Estimates for ideal, clean interfaces

| compound | method | W_sep [J m-2] |
|---|---|---|
| Hf2Te(001)/Ag3Sn(001) | ML-r2SCAN+rVV10 | 1.1 |